Formula & Space group & Functional & Remark & Result \\
\hline
K$_3$Na$_2$P$_3$Sn & Cmce & ML-r2SCAN+rVV10 & - & predicted band gap 1.5 eV \\
LiMnSc4S8 & Cm & ML-r²SCAN & - & bulk modulus 62 GPa \\
CrFeNiRh & Pmmm & ML-r²SCAN & - & plasma frequency 4.3 eV \\
non-crystalline hafnium zirconium oxynitride (Hf$_{0.77}$Zr$_{0.23}$O$_{1.106}$N$_{0.596}$) & - & ML-r2SCAN+rVV10 & a learned potential made the glass & density 9.0 g/cm³ \\